Formula, Space group, Method, Formation enthalpy [eV/atom]
W5B4C3, P-6m2, ML-r²SCAN, -0.26
Rb2EuP2S7, C2, ML-r2SCAN+rVV10, -1.14
Cu₆Hf₂Co₉, C2/m, ML-HSE06, -0.08
Ti₃RuO₈, P2/m, ML-r2SCAN+U, -2.78
Mg₂NiZn₂, R3̄m, ML-r2SCAN+rVV10, -0.12
La₄W₂Zn₃, P2/m, ML-r²SCAN, -0.04
Sc₃F₇Cl, P3m1, ML-r2SCAN+rVV10, -3.84
FeAuIn, P-62m, ML-r²SCAN, 0.04